| compound | space group | method | electronic permittivity by r2SCAN |
|---|---|---|---|
| Ra2Hf3SiO10 | P21 | ML-r2SCAN | 3.73 |